# Predictions of a model fitted to DFT for possibly hypothetical materials

With ML-r2SCAN, we obtain for ZnAs [Cm] a predicted band gap of 0.2 eV.
Calculations on Pd12NbTi3 [P4/mmm] with ML-r2SCAN yield a G-modulus of 91 GPa.
With ML-r2SCAN and r2SCAN+rVV10, we obtain for CdBaSe2 [I-42d] a total (electronic + ionic) dielectric constant of 14.
Calculations on the interface of PbHfO3 with SrHf0.25Ti0.75O3 on a (001) Sr0.5Ca0.5HfO3 substrate with an ML model of a dielectric-dependent hybrid + spin-orbit coupling (remark: this method failed a lab check) yield a conduction band offset of the second layer with respect to the first layer of -0.4 eV.
Calculations on a (11-20)-oriented surface of AuNb4C3 [P63/mmc] with ML-r2SCAN yield a vacuum work function of 3.6 eV.
With ML-r2SCAN with HSE06 band edges, we obtain for the N_{O} defect in alpha-Li3BO3 (growth conditions giving the lowest defect formation energy) (remark: further charges may be stable) an energy of defect formation with the Fermi level at the gap centre of 1.7 eV.
With ML-r2SCAN+rVV10 with HSE06 band edges, we obtain for Hf(0001)/LaAlO3(11−20) an n-type Schottky barrier of 1.0 eV.
With ML-r2SCAN, we obtain for the (132) surface of Cu8P2Se5 [Cm] a γ_surf of 0.3 J m-2.
Calculations on bilayer CuTeBr with ML-r2SCAN+rVV10 (remark: this method failed a lab check) yield a work of adhesion (W_ad) of 0.32 J m-2.
With ML-r2SCAN, we obtain for W6Co2AlZr3 [I-4m2] a G-modulus of 79 GPa.
Calculations on the P_{B} defect in B10As3P5N2 [I-42d] with ML-r2SCAN with HSE06 band edges (remark: further charges may be stable) yield an E(+/0) - E_VBM of 1.4 eV.
Calculations on NiPS [F-43m] with ML-r2SCAN+rVV10 yield an intraband plasma frequency of 4.4 eV.